Learned estimates of DFT results for possibly hypothetical materials (not first-principles results).

When triclinic Tl2MgRbO3 (space group P-1, #2) is calculated with ML-DFT (r2SCAN), the estimated bandgap energy is 1.40 eV.

When La3AuBi (space group C2/m) is calculated with ML-DFT (r2SCAN), the estimated bandgap energy is 0.00 eV.

When NiPdSi (space group P4/nmm) is calculated with ML-DFT (r2SCAN), the estimated bandgap energy is 0.00 eV.

We ran ML-optB86b-vdW on orthorhombic GeS (space group Cmcm, #63) and found that its estimated bandgap energy is 0.14 eV.